Approximate values: calculated results with some random noise added.

Method: approximate r2SCAN; property: (0/-1) CTL above the VBM; structure: a substitutional calcium impurity at the aluminum site (CaAl) in alpha-aluminium oxide (R-3c, rhombohedral); value: 1.12 eV.
The table lists the approximate HSE06 complex binding energy for p-type limit, EF = Ev (isolated defects minus complex) for a gallium–silicon defect pair (Ga_Si–Si_i) in c-elemental silicon (remark: Ga_Si–Si_i(+1) has rearranged away from the named sites) as about 1.87 eV.
Question: For In0.375Al0.375Ga0.25As/GaAs0.3125Sb0.6875 on InP(110), what is the valence-band edge of In0.375Al0.375Ga0.25As above that of GaAs0.3125Sb0.6875 in approximate HSE06 + spin-orbit coupling? Answer: about -0.8 eV.
Next is the In0.5Ga0.5As-on-InP(001) heterointerface, where approximate r2SCAN puts the conduction-band edge of In0.5Ga0.5As above that of InP at about -0.43 eV.
Note on Na migration by the interstitial mechanism in Ga2O3 (C2/m, β-phase, charge +1): three-dimensional diffusion barrier (upper limit) with approximate r2SCAN is about 2.26 eV.
In this work, the metastable (+1/0) CTL above the VBM for a fluorine–yttrium defect pair (FO–YSn) in α-tin(II) oxide (P4/nmm, tetragonal) (remark: F_O–Y_Sn(0) has rearranged away from the named sites) at the approximate r2SCAN level is about 0.2 eV.
Modelling the PtTeSe/WS2 vdW heterojunction with approximate r2SCAN+rVV10 with HSE06 band edges, one finds that the conduction-band edge of PtTeSe above that of WS2 is about -1.0 eV.
Approximate r2SCAN+rVV10 with HSE06 band edges puts the valence-band edge of PtTe2 above that of PtSSe for PtSSe on PtTe2 (remark: this method failed a lab check: barrier for holes) at 1.5 eV.
Evaluating the barrier to long-range migration in three dimensions for N migration by the interstitial mechanism in GaSb (F-43m, zinc-blende, charge 0, unpaired electrons: 1) (remark: The search reached its limit of time before it had tried every likely hop, so a lower path is likelier than usual; The final single points moved r2SCAN's barrier by +0.23 eV, so it depends on the k-points, or on which electronic state a run finds) with approximate r2SCAN gives about 0.76 eV.
Checked the approximate r2SCAN three-dimensional diffusion barrier (upper limit) for interstitial antimony diffusion in rutile titanium(IV) oxide (net charge +5) (remark: r2SCAN's barrier changed by -0.58 eV from the smaller supercell to the larger, so it may not be converged in the cell's size) and got 2.93 eV.
